{"formula": "Sr3Ba4O8", "sg": "C2/m", "xc": "ML-HSE", "estimated bandgap energy [eV]": 3.44}
{"formula": "amorphous Sr–Si–O (26.6 at.% Sr, 15.6 at.% Si and 57.8 at.% O)", "xc": "ML-r²SCAN", "remark": "a learned potential made the glass", "estimated band gap including tail states [eV]": 3.91}
{"formula": "junction between Si0.78125Ge0.125Sn0.09375 and Si0.875Sn0.125, strained to Si (001)", "xc": "ML-HSE06 + SOC", "remark": "this method failed a lab check", "conduction band step from the first layer to the second layer [eV]": -0.05}
{"formula": "Mg4Al7InSi4As16", "sg": "P-1", "xc": "ML-r²SCAN+rVV10", "directionally averaged lattice thermal conductivity κl at room temperature for a monoisotopic composition (Peierls–Boltzmann equation, r2SCAN) [W/m-K]": 11.8}
{"formula": "KNb6Te8", "sg": "P-3", "xc": "ML-r²SCAN", "incompressibility [GPa]": 68}
{"formula": "Na2InMoF8", "sg": "Cmmm", "case": "absolute temperature 300 K", "xc": "ML-r²SCAN+U", "kL (no isotope scattering) [W/m-K]": 3.11}
{"formula": "Ca2Al6In4SiGe3", "sg": "C2/m", "xc": "ML-r²SCAN", "plasma frequency [eV]": 4.12}
{"formula": "amorphous WGeS (atomic ratio W:Ge:S = 86:7:7)", "xc": "ML-r²SCAN+rVV10", "remark": "a learned potential made the glass", "Young's modulus [GPa]": 201}
{"formula": "Ag2ZnSiS4", "sg": "Pc", "case": "Ag vacancy", "xc": "ML-HSE", "remark": "further charges may be stable", "charge-state transition level (0/-) referenced to the VBM [eV]": 0.15}
{"formula": "MnCrF5", "sg": "C2/c", "xc": "ML-r²SCAN", "shear modulus of elasticity [GPa]": 36.0}
{"formula": "junction between In0.8125Ga0.1875As0.625P0.375 and AlAs0.4375Sb0.5625, strained to In0.375Al0.625As (001)", "xc": "ML-HSE06 + SOC", "remark": "this method failed a lab check", "valence band step from the second layer to the first layer [eV]": -0.19}
{"formula": "P63/mmc Nb2GaC(0001) on Pnma GeS(100)", "xc": "ML-r²SCAN+rVV10 with HSE06 band edges", "remark": "this method failed a lab check", "Schottky barrier Φn [eV]": 0.54}